Machine-learning estimates, not calculations

We ran estimated r2SCAN+rVV10 on PrHg(111) (Pm-3m)/tantalum disilicide (10-10) (P6_422) and found that its ideal work of separation (W_sep) is 2.7 J/m2. When hafnium carbide (100) (Fm-3m)/YbPd(110) (Pm-3m) is calculated with estimated r2SCAN+rVV10, the ideal work of separation (W_sep) is 2 J/m2. We ran estimated r2SCAN+rVV10 on Ti(0001) on ZrO2(110) (polar orthorhombic hafnia structure) (remark: this method failed a lab check: a work of adhesion's change between two substrates) and found that its separation work is 2.7 J/m2. We ran estimated r2SCAN+rVV10 on P-3m1 PtSe2(0001) on P-6m2 ZrTe(11-20) and found that its ideal work of separation (W_sep) is 1 J/m2. When Cmcm LaRh(010) on Pm-3m KTaO3(100) is calculated with estimated r2SCAN+rVV10 (remark: this method failed a lab check: work of separation), the ideal work of separation (W_sep) is 0.9 J/m2. When V3Sn(100) (Pm-3n)/indium bismuthide (001) (P4/nmm) is calculated with estimated r2SCAN+rVV10, the ideal work of separation (W_sep) is 2 J/m2. We ran estimated r2SCAN+rVV10 on zinc telluride (110) (F-43m)/RbNdSe2(0001) (R-3m) and found that its ideal work of separation (W_sep) is 0.2 J/m2. When F-43m GaP(110) on Pnma LaGaO3(100) is calculated with estimated r2SCAN+rVV10, the ideal work of separation (W_sep) is 1.6 J/m2. We ran estimated r2SCAN+rVV10 on VRh3(100) (Pm-3m)/VIr3(100) (Pm-3m) and found that its ideal work of separation (W_sep) is 7.1 J/m2. We ran estimated r2SCAN+rVV10 on Ta2GaC(0001) (P6_3/mmc)/Cu3Sn(001) (Pmmn) and found that its ideal work of separation (W_sep) is 3.7 J/m2. We ran estimated r2SCAN+rVV10 on molybdenum disilicide (001) (I4/mmm)/barium hexafluorostannate (11-20) (R-3) (remark: this method failed a lab check: work of separation) and found that its ideal work of separation (W_sep) is 0.6 J/m2. When Cmcm TlI(010) on R-3c InF3(01-12) is calculated with estimated r2SCAN+rVV10, the ideal work of separation (W_sep) is 0.4 J/m2. We ran estimated r2SCAN+rVV10 on titanium monoxide (20-1) (C2/m)/LiGa(100) (Fd-3m) and found that its ideal work of separation (W_sep) is 1.5 J/m2. When C2/m Sc2Si2O7(010) on Fm-3m CsH(110) is calculated with estimated r2SCAN+rVV10, the ideal work of separation (W_sep) is 1.3 J/m2. We ran estimated r2SCAN+rVV10 on gallium oxide (0001) (R-3c)/Y6WO12(10-11) (R-3) and found that its ideal work of separation (W_sep) is 2.3 J/m2. When P63/mmc Co(10-11) on F-43m CuBr(110) is calculated with estimated r2SCAN+rVV10 (remark: this method failed a lab check: work of separation), the ideal work of separation (W_sep) is 1.5 J/m2. When beryllium sulfide (111)A (F-43m)/thallium(I) oxide (0001) (R-3m) is calculated with estimated r2SCAN+rVV10, the ideal work of separation (W_sep) is 0.5 J/m2. When RbNdO2(0001) (R-3m)/germanium(110) (Fd-3m) is calculated with estimated r2SCAN+rVV10, the ideal work of separation (W_sep) is 0.4 J/m2. When barium trisulfide (101) (P-42_1m)/Ba2ZnBi2(110) (Ibam) is calculated with estimated r2SCAN+rVV10, the ideal work of separation (W_sep) is 0.6 J/m2. We ran estimated r2SCAN+rVV10 on RbSmSe2(0001) (R-3m)/yttrium niobate (010) (C2/c) and found that its ideal work of separation (W_sep) is 0.3 J/m2. We ran estimated r2SCAN+rVV10 on Al(111) on HfO2(001) (baddeleyite structure) (remark: this method failed a lab check: a work of adhesion's change between two substrates) and found that its separation work is 1.3 J/m2. We ran estimated r2SCAN+rVV10 on rhodium silicide (110) (P2_13)/lanthanum yttrium oxide (100) (Pnma) (remark: this method failed a lab check: work of separation) and found that its ideal work of separation (W_sep) is 1.5 J/m2. When TaIr3(100) (Pm-3m)/scandium(III) selenide (001) (Fddd) is calculated with estimated r2SCAN+rVV10 (remark: this method failed a lab check: work of separation), the ideal work of separation (W_sep) is 2 J/m2. When zinc tin antimonide (110) (I-42d)/aluminum antimonide (110) (F-43m) is calculated with estimated r2SCAN+rVV10, the ideal work of separation (W_sep) is 1.4 J/m2.